formula; space group; theory; hole effective mass along [001] [m_0]
NbAsO4; P21/c; ML-DFT-r2SCAN; 2.40
monoclinic B8H18As2O4; C2/m; ML-r2SCAN+rVV10; 2.25